Estimated by a model fitted to DFT

At the surrogate r2SCAN+rVV10 level, Sb₂Te₂Se (0001)/XeF₃ (10-1) shows a work of separation of 0.2 J/m².

At the surrogate r2SCAN+rVV10 level, Pnma IrGe(001) on Fm-3m Cu(110) shows a work of separation of 2.9 J/m².